Estimated by a model fitted to DFT

With estimated r2SCAN+rVV10, we obtain for cubic ZnS(110) on a Na2Te(110) substrate a work of separation of 0.66 J m⁻².
With estimated r2SCAN+rVV10, we obtain for P-3m1 Ba5Nb4O15(0001) on R-3m CdCl2(0001) a work of separation of 0.28 J m⁻².
With estimated r2SCAN+rVV10, we obtain for TiN(001) on IrO2(101) (rutile structure) (remark: this method has passed no lab check, and failed one on pairs that react) a work of separation of 2.82 J m⁻².
Calculations on RhTe(10-11) on a hexagonal Co(0001) substrate with estimated r2SCAN+rVV10 yield a work of separation of 2.6 J m⁻².
Calculations on Ru(10-11) on a RbHoSe2(0001) substrate with estimated r2SCAN+rVV10 (remark: this method failed a lab check: work of separation) yield a work of separation of 0.46 J m⁻².
With estimated r2SCAN+rVV10, we obtain for R-3m Bi4Se3(0001) on P63/mmc WS2(0001) (remark: this method failed a lab check: work of separation) a work of separation of 0.33 J m⁻².
With estimated r2SCAN+rVV10, we obtain for AuSn(0001) on a Ti3InN(111) substrate a work of separation of 2.64 J m⁻².
Calculations on the interface between Pb(001) and WC-terminated W2C(110) with estimated r2SCAN+rVV10 (remark: this method has passed no lab check, and failed one on pairs that react) yield a work of separation of 1.8 J m⁻².
Calculations on ZrIr3(110) on a Nb2Se3(10-1) substrate with estimated r2SCAN+rVV10 yield a work of separation of 2.2 J m⁻².
Calculations on the interface between Pd(111) and MoSi2(110) with estimated r2SCAN+rVV10 (remark: this method has passed no lab check, and failed one on pairs that react) yield a work of separation of 4.16 J m⁻².
Calculations on Ru7B3(10-10) on a ScB2(10-11) substrate with estimated r2SCAN+rVV10 yield a work of separation of 4.3 J m⁻².
Calculations on LiPb(01-12) on a K2SnCl6(110) substrate with estimated r2SCAN+rVV10 (remark: this method failed a lab check: work of separation) yield a work of separation of 0.94 J m⁻².
With estimated r2SCAN+rVV10, we obtain for NdHg(100) on a ScPd3(100) substrate a work of separation of 3.42 J m⁻².
With estimated r2SCAN+rVV10, we obtain for Pb2ZrTiO6(100) [perovskite (110)] on a BeTe(100) substrate a work of separation of 2.03 J m⁻².
Calculations on ThTe(111) on a DyH2(111) substrate with estimated r2SCAN+rVV10 yield a work of separation of 1.3 J m⁻².
Calculations on AuSn(10-11) on a RbErS2(0001) substrate with estimated r2SCAN+rVV10 (remark: this method failed a lab check: work of separation) yield a work of separation of 0.44 J m⁻².
With estimated r2SCAN+rVV10, we obtain for As(0001) on a MgAl2C2(0001) substrate (remark: this method failed a lab check: work of separation) a work of separation of 0.74 J m⁻².
With estimated r2SCAN+rVV10, we obtain for the interface between Bi(0001) and PbF2(111) (remark: this method failed a lab check: a work of adhesion's change between two substrates) a work of separation of 0.29 J m⁻².
With estimated r2SCAN+rVV10, we obtain for YCu5(10-10) on a Ni3Sn4(001) substrate a work of separation of 2.46 J m⁻².
With estimated r2SCAN+rVV10, we obtain for In(001) on a Ca3PN(100) substrate (remark: this method failed a lab check: work of separation) a work of separation of 1.15 J m⁻².
With estimated r2SCAN+rVV10, we obtain for ScB12(100) on an InPO4(011) substrate (remark: this method failed a lab check: work of separation) a work of separation of 1.99 J m⁻².
Calculations on YB6(111) on a CaPdF6(01-12) substrate with estimated r2SCAN+rVV10 (remark: this method failed a lab check: work of separation) yield a work of separation of 3.11 J m⁻².
With estimated r2SCAN+rVV10, we obtain for Cu(111) on a Cr(111) substrate a work of separation of 3.49 J m⁻².
Calculations on ScSi(010) on a tetragonal YSi2(103) substrate with estimated r2SCAN+rVV10 yield a work of separation of 1.81 J m⁻².
Calculations on Cu3Sn(001) on a TiAl3(001) substrate with estimated r2SCAN+rVV10 yield a work of separation of 2.69 J m⁻².
Calculations on LaH2(110) on a PtSi(011) substrate with estimated r2SCAN+rVV10 yield a work of separation of 2.28 J m⁻².
Calculations on Rh(111) on LiAlO2(100) (γ-LiAlO2 structure) with estimated r2SCAN+rVV10 (remark: this method failed a lab check: a work of adhesion's change between two substrates) yield a work of separation of 0.77 J m⁻².
With estimated r2SCAN+rVV10, we obtain for the interface between CoAl(110) and Li2O(111) (remark: this method failed a lab check: a work of adhesion's change between two substrates) a work of separation of 0.62 J m⁻².
Calculations on F-43m ScPtSb(100) on Fm-3m NaCl(100) with estimated r2SCAN+rVV10 yield a work of separation of 0.36 J m⁻².
With estimated r2SCAN+rVV10, we obtain for Ti2N(110) on an YPt2(110) substrate a work of separation of 4.09 J m⁻².
With estimated r2SCAN+rVV10, we obtain for TiW(100) [bcc (100)] on a Nb4N5(100) substrate a work of separation of 4.03 J m⁻².
With estimated r2SCAN+rVV10, we obtain for bcc W(100) on a Mo3Si(100) substrate a work of separation of 5.41 J m⁻².